Surrogate-model predictions

{"compound": "hexagonal La(0001) on Bi2Te3(0001)", "method": "ML-predicted r²SCAN+rVV10", "remark": "this method failed a lab check: work of separation", "work of separation W_sep [J/m2]": 1.89}
{"compound": "ThSe(100) on wurtzite CuI(10-10)", "method": "ML-predicted r²SCAN+rVV10", "remark": "this method failed a lab check: work of separation", "work of separation W_sep [J/m2]": 0.48}
{"compound": "HoN(100) on LiBr(100)", "method": "ML-predicted r²SCAN+rVV10", "work of separation W_sep [J/m2]": 0.4}
{"compound": "ZrO2(001) (tetragonal zirconia type)/Sr(111) interface", "method": "ML-predicted r²SCAN+rVV10", "remark": "this method failed a lab check: a work of adhesion's change between two substrates", "work of separation W_sep [J/m2]": 1.38}